Task: estimate the ML-r2SCAN+rVV10 result for a MoP (0001)/Cu3TaSe4 (100) stack (remark: this method failed a lab check).
Answer: ideal work of separation (W_sep) 2.06 J/m²

Q: What does ML-r2SCAN with HSE06's shift give for (Ti0.67Si0.33)O2 glass (remark: a learned potential made the glass; this method failed a lab check)?
A: The estimated Tauc gap energy E_T is 4.29 eV.